BiGa3(BO3)4 (R32) | ML-DFT-r2SCAN | electron effective mass: 1.5 m_0
Ho5Mo2Ir3O20F5 (P1) | ML-DFT-r2SCAN | electron effective mass: 7 m_0
Bi3YTa4O16 (P1) | ML-DFT-r2SCAN | electron effective mass: 1.8 m_0
In2SnBr6 (R3) | ML-r²SCAN+rVV10 | electron effective mass: 0.8 m_0
Rb2LaScS4 (P2/m) | ML-r²SCAN+rVV10 | electron effective mass: 0.8 m_0
sodium dimolybdate (P-1) | ML-DFT-r2SCAN | electron effective mass: 9 m_0
Hf2Cu2Ni3O10 (P-3m1) | ML-r²SCAN+U | electron effective mass: 2.6 m_0
CdAlAsSe (Pmn21) | ML-r²SCAN, without spin-orbit coupling, over all directions | electron effective mass: 0.13 m_0
Na2VTeSeO9 (P212121) | ML-r²SCAN+U | electron effective mass: 5 m_0
Ba2CdCl6 (P21/c) | ML-r²SCAN+rVV10 | electron effective mass: 0.6 m_0
BaSnTe2 (P21/c) | ML-r²SCAN+rVV10 | electron effective mass: 0.4 m_0
RbZn(SO4)Cl (P21/c) | ML-DFT-r2SCAN | electron effective mass: 0.5 m_0
RbLaSeS (R3m) | ML-DFT-r2SCAN | electron effective mass: 0.7 m_0
BaLiHfAs3O11 (P212121) | ML-DFT-r2SCAN | electron effective mass: 0.6 m_0
BiAl2BO6 (C2/c) | ML-DFT-r2SCAN | electron effective mass: 1.4 m_0
AsPoCl (P63mc) | ML-r²SCAN+rVV10 | electron effective mass: 0.19 m_0